Estimated by a model fitted to DFT

With ML-estimated HSE06, we obtain for Cd at a site normally held by Ga directly beside interstitial Mn in wurtzite GaN a complex binding energy, Cd_Ga(-1) + Mn_i(+1) → Cd_Ga–Mn_i(0) of 0.95 eV.